According to ML-r2SCAN and HSE06, Mg2ZrF8 (space group I222) has a total infrared intensity of 3734 km/mol. According to ML-r2SCAN+U shifted to the HSE06 gap, CeY3Cr4O12 (space group Pm, No. 6) has an onset of direct absorption at 10 per μm of 5.03 eV.